Surrogate-model predictions for real and hypothetical materials (not calculations).

the 3C-SiC(110)/GdSi interface was studied in ML-DFT (r2SCAN), where its interface energy equals 2.12 J/m².
Within ML-DFT (r2SCAN), monoclinic As₉B₄N₂₄P₃ [P2/m, #10] is found to have an electronic permittivity of 4.67.